Rough figures, taken from calculations and perturbed at random

Calculations on an Al–Cl defect pair (Al_Ga–Cl_O) in beta-gallium oxide with approximate HSE06 yield a binding energy (positive if they attract) (Al_Ga(0) + Cl_O(+1) → Al_Ga–Cl_O(+1)) of -0.53 eV.